Learned estimates of DFT results for materials that may not exist (not first-principles results):

With ML-r2SCAN+rVV10, we obtain for monoclinic Bi<sub>2</sub>In<sub>4</sub>S<sub>9</sub>(100) on top of fluorite thorium dioxide (110), coincidence cell 2 (remark: this method failed a lab check) a work of separation of 0.58 J/m².